compound & theory & remark & interlayer separation energy [J m⁻²] \\
\hline
bilayer Cr$_{2}$S$_{5}$ & ML-r²SCAN+rVV10 & this method failed a lab check & 0.398 \\
bilayer Nb$_{2}$AgTe$_{4}$ & ML-r²SCAN+rVV10 & this method failed a lab check & 0.449 \\
bilayer V$_{2}$Se & ML-r²SCAN+rVV10 & this method failed a lab check & 0.489 \\
bilayer PdBr$_{2}$ & ML-r²SCAN+rVV10 & this method failed a lab check & 0.262 \\
bilayer ZrCl$_{2}$ & ML-r²SCAN+rVV10 & this method failed a lab check & 0.251 \\
bilayer Sb$_{2}$S$_{2}$O & ML-r²SCAN+rVV10 & this method failed a lab check & 0.352 \\
bilayer HfNBr & ML-r²SCAN+rVV10 & this method failed a lab check & 0.254 \\
bilayer NiCl$_{2}$O$_{8}$ & ML-r²SCAN+rVV10 & this method failed a lab check & 0.186 \\
bilayer Ni(OH)$_{2}$ & ML-r²SCAN+rVV10 & this method failed a lab check & 0.643 \\
bilayer CrOI & ML-r²SCAN+rVV10 & this method failed a lab check & 0.265 \\
bilayer TiSiTe & ML-r²SCAN+rVV10 & this method failed a lab check & 0.459 \\
bilayer SAs$_{2}$ & ML-r²SCAN+rVV10 & this method failed a lab check & 0.294 \\
bilayer AsSO$_{4}$(OH) & ML-r²SCAN+rVV10 & this method failed a lab check & 0.263 \\
bilayer VZrS$_{4}$ & ML-r²SCAN+rVV10 & this method failed a lab check & 0.317 \\
bilayer SrHfI6 & ML-r²SCAN+rVV10 & this method failed a lab check & 0.208 \\
bilayer PbSb$_{2}$Se$_{2}$S$_{2}$ & ML-r²SCAN+rVV10 & this method failed a lab check & 0.301 \\